None of the values below was calculated or measured; each is a machine-learned estimate of what the named method would yield. Some random noise has been added.

With estimated r2SCAN, the relaxed separation work for Tl(0001) on Ti-ended 211 MAX-type Ti2AlN(0001) with 8.1 atoms/nm² of N between them (remark: not checked against measurements) is 0.95 J/m².
According to estimated r2SCAN, the relaxed work of separation (cost per unit area of detaching the film, with the impurity on the more favourable face) for the Ir(001)/zircon-type YVO4(100) junction incorporating Cr at a dose of 5.6e14 cm^-2 (remark: not checked against measurements) equals 0.93 J/m².
Method: estimated r2SCAN+rVV10; property: separation energy per unit area (after relaxation, impurity kept on the side that minimizes the energy); structure: a layer of TiN(001) on a substrate of HfSi(111) (FeB structure) with S at a dose of 2.1e14 cm^-2 sandwiched between them (remark: this method has passed no lab check, and failed one on pairs that react); value: 1.04 J/m2.
In estimated r2SCAN+rVV10, the relaxed adhesion energy (work per area to split the interface, minimized over which surface keeps the impurity) associated with an interface holding an amount of H equivalent to 0.43 ML between Mo(110) and ζ-Fe2N-type W2C(111) (remark: this method has passed no lab check, and failed one on pairs that react) is about 3.9 J/m².
The interfacial work of separation that estimated r2SCAN+rVV10 assigns to Au(001)/lithium niobate-type LiTaO3(10-10) with 5.0 atoms/nm² of Cr between film and substrate (remark: this method failed a lab check: a work of adhesion's change between two substrates) is 1.0 J/m².
Going by estimated r2SCAN+rVV10, the work of separation (relaxed separated slabs minus the joined interface, per unit area, with the impurity on its preferred side) for the interface between Al(111) and B-ended aluminium diboride-type ZrB2(0001) containing C at an areal density of 11.5 nm^-2 (remark: this method has passed no lab check, and failed one on pairs that react) should be about 2.4 J/m2.
Estimated r2SCAN relaxed work of separation (impurity left on the energetically preferred surface) for Mo(110) in contact with W2C(111) (ζ-Fe2N structure) across an interface containing Cr at 1/4 monolayer coverage (remark: not checked against measurements): about 4.7 J/m².
For reference, the estimated r2SCAN work of adhesion (energy per area to part the interface into relaxed surfaces, leaving the impurity where the energy is lower) for the Ni(001)/HfO2(101) (tetragonal zirconia structure) junction incorporating an amount of B equivalent to 0.13 ML (remark: not checked against measurements) is 1.01 J/m2.
